1. amorphous W65La35 oxynitride with 28% N: ML-r2SCAN+rVV10 (remark: a learned potential made the glass) mass density 7.0 g/cc
2. amorphous Sc0.64Si0.18Zr0.18OxNy (N/(N+O) = 0.33): ML-r2SCAN+rVV10 (remark: a learned potential made the glass) mass density 4.0 g/cc
3. amorphous Lu29Al29Sc23Mg19 oxide: ML-r2SCAN+rVV10 (remark: a learned potential made the glass) mass density 5.4 g/cc
4. amorphous Zr43Si34La23 oxide: ML-r2SCAN+rVV10 (remark: a learned potential made the glass) mass density 4.7 g/cc
5. amorphous Hf0.71B0.29OxNy (N/(N+O) = 0.83): ML-r2SCAN+rVV10 (remark: a learned potential made the glass) mass density 8.7 g/cc
6. amorphous Ga54S46: ML-r2SCAN+rVV10 (remark: a learned potential made the glass) mass density 4.0 g/cc
7. amorphous Si52Te48: ML-r2SCAN+rVV10 (remark: a learned potential made the glass) mass density 4.0 g/cc
8. amorphous Si48La32Ta20 oxide: ML-r2SCAN+rVV10 (remark: a learned potential made the glass) mass density 5.0 g/cc
9. amorphous Hf0.48Si0.31Ti0.21O2: ML-r2SCAN+rVV10 (remark: a learned potential made the glass) mass density 6.0 g/cc
10. amorphous Ga27Se73: ML-r2SCAN+rVV10 (remark: a learned potential made the glass) mass density 4.5 g/cc
11. amorphous Ni89Zr11: ML-r2SCAN meta-GGA (remark: a learned potential made the glass) mass density 8.8 g/cc
12. amorphous Si0.76Mg0.24OxNy (N/(N+O) = 0.62): ML-r2SCAN+rVV10 (remark: a learned potential made the glass) mass density 2.9 g/cc